Estimates, from a fitted model

ML-estimated volume per atom [Å³/atom]:
Yb-Zr-Al-Au compound Yb<sub>3</sub>Zr<sub>2</sub>Al<sub>22</sub>Au: 18.11
Sr7H12Cl2 (P-6): 16.25
lutetium molybdenum oxide Lu<sub>2</sub>MoO<sub>6</sub>: 12.31
Ge<sub>5</sub>H<sub>6</sub>C<sub>4</sub>N<sub>2</sub>Cl<sub>10</sub>: 19.50
In-Pb compound InPb: 28.3
Cd<sub>3</sub>H<sub>2</sub>CSO<sub>8</sub>: 11.67
Cu<sub>2</sub>GeSnTe<sub>4</sub> (I222): 28.0
POH3: 11.03
Cs5HfAs3: 39.9
tantalum iridium aluminum carbide Ta<sub>3</sub>IrAl<sub>2</sub>C: 14.24
K<sub>2</sub>Cu(NbO<sub>4</sub>)<sub>2</sub>·2H<sub>2</sub>O (P-1): 12.35
IrP<sub>2</sub>O<sub>7</sub>: 12.33
Ga-Ir compound GaIr<sub>2</sub>: 14.27
BaCoSe<sub>2</sub>O<sub>6</sub>: 15.34
PbFBr0.8Cl0.2: 21.7
Na2ZnCrF7: 12.50